# ML estimates for possibly hypothetical materials (not calculations)

With ML-HSE06 hybrid DFT, we obtain for Ag4Se5Te (space group P3_112) a formation energy of -0.07 eV atom⁻¹.
With ML-r2SCAN+rVV10, we obtain for As4BiLa6 (space group Cmcm) a formation energy of -1.59 eV atom⁻¹.
Calculations on Mn4GeBi (space group P4/nmm) with ML-r2SCAN meta-GGA yield a formation energy of -0.06 eV atom⁻¹.
With ML-r2SCAN+rVV10, we obtain for Al9As31Cd10Pb3Ru (space group P1) a formation energy of -0.22 eV atom⁻¹.